crystal; space group; functional; remark; result
amorphous Si58Zr29P13 oxide; -; ML-r2SCAN with HSE06's shift; "a learned potential made the glass; this method failed a lab check"; optical constant n at 633 nm 1.64
La4Be5B11O27F; P-1; ML-r2SCAN shifted to the HSE06 gap; -; direct optical absorption onset E_onset at 10 μm⁻¹ 7.9 eV
C16H15BrI3NO2; P-1, triclinic; ML-r2SCAN + SOC; -; r2SCAN gap with SOC 1.9 eV
Sr2ZnSb2; I4/mmm, tetragonal; ML-DFT (r2SCAN); -; I_IR of the strongest band 474 km/mol